# A fitted model's guesses for possibly hypothetical materials

Hägg carbide (Fe5C2), (100) face / ML-r2SCAN / specific surface energy 2.06 J/m^2